Output of a DFT surrogate for known or invented materials

When CuZrTe2 (space group P21/m) is calculated with ML-hybrid DFT (HSE06), the predicted band gap is 0.00 eV.
We ran ML-hybrid DFT (HSE06) on Cs3U3SnSe8 (space group R-3m) and found that its predicted band gap is 0.37 eV.
We ran ML-hybrid DFT (HSE06) on YCuSn (space group P6_3mc) and found that its predicted band gap is 0.00 eV.
When K2SeS4 (space group P4_12_12) is calculated with ML-hybrid DFT (HSE06), the predicted band gap is 2.33 eV.
We ran ML-hybrid DFT (HSE06) on AlMoO2(OH)2 (space group P2_1) and found that its predicted band gap is 3.55 eV.
We ran ML-evGW0 on CsRh3S5 (space group C2/m) and found that its predicted band gap is 1.05 eV.
When As3O4F7 (space group P21/m) is calculated with ML-hybrid DFT (HSE06), the predicted band gap is 5.17 eV.
We ran ML-HSE06+D3 on Al7W12TcO48 (space group P1) and found that its predicted band gap is 2.69 eV.
When AgEuLaF6 (space group P-31c) is calculated with ML-hybrid DFT (HSE06), the predicted band gap is 1.73 eV.
We ran ML-hybrid DFT (HSE06) on C16H13NO3S2 (space group P2_1) and found that its predicted band gap is 3.71 eV.
We ran ML-hybrid DFT (HSE06) on Ba39Bi2Rh3Au17 (space group C2/m) and found that its predicted band gap is 0.00 eV.
We ran ML-hybrid DFT (HSE06) on LaGa3O6 (space group P6_3/mmc) and found that its predicted band gap is 4.08 eV.
When SrZnOS (space group P6_3mc) is calculated with ML-DD-r2SCANH with spin-orbit coupling, the predicted band gap is 4.69 eV.
We ran ML-HSE06+D3 on SrTiSeO6 (space group P312) and found that its predicted band gap is 3.87 eV.
When Na3Ag5Br8 (space group R-3m) is calculated with ML-hybrid DFT (HSE06), the predicted band gap is 2.57 eV.
When ZnFeO4 (space group I4_1/a) is calculated with ML-hybrid DFT (HSE06), the predicted band gap is 2.22 eV.
When BaSrMg2Nb2N6 (space group Pmmn) is calculated with ML-hybrid DFT (HSE06), the predicted band gap is 2.31 eV.
When La4GdO7 (space group Cm) is calculated with ML-hybrid DFT (HSE06), the predicted band gap is 1.14 eV.
When Na2NiCoF6 (space group P-1) is calculated with ML-hybrid DFT (HSE06), the predicted band gap is 4.70 eV.
When Sr2Sb6P9H10IO33 (space group Cm) is calculated with ML-hybrid DFT (HSE06), the predicted band gap is 4.32 eV.
When YZrO3 (space group C2) is calculated with ML-hybrid DFT (HSE06), the predicted band gap is 1.31 eV.
We ran ML-hybrid DFT (HSE06) on C2H14N6O6P2Zn (space group Fdd2) and found that its predicted band gap is 6.74 eV.
We ran ML-hybrid DFT (HSE06) on Bi17Sc15O48 (space group P-1) and found that its predicted band gap is 3.63 eV.
When Al3O4F (space group Cc) is calculated with ML-GW (G0W0 from r2SCAN), the predicted band gap is 8.96 eV.
When Zn3CdInAg3O12 (space group C2) is calculated with ML-hybrid DFT (HSE06), the predicted band gap is 1.67 eV.
When TlCuZrS3 (space group I-42d) is calculated with ML-DD-r2SCANH with spin-orbit coupling, the predicted band gap is 1.89 eV.
When Sr16Ca7MgSe24 (space group I-4) is calculated with ML-hybrid DFT (HSE06), the predicted band gap is 3.25 eV.
We ran ML-hybrid DFT (HSE06) on La2Hf3O9 (space group C2/m) and found that its predicted band gap is 5.09 eV.
We ran ML-hybrid DFT (HSE06) on TlAg2CoF8 (space group P2/m) and found that its predicted band gap is 1.69 eV.
When MgZn3Ga2Sb2N8 (space group P1) is calculated with ML-hybrid DFT (HSE06), the predicted band gap is 2.14 eV.
When MgBeAl2GeTe3 (space group Pmc2_1) is calculated with ML-hybrid DFT (HSE06), the predicted band gap is 1.86 eV.
When Ag2Mg3Cl8 (space group R-3m) is calculated with ML-hybrid DFT (HSE06), the predicted band gap is 4.78 eV.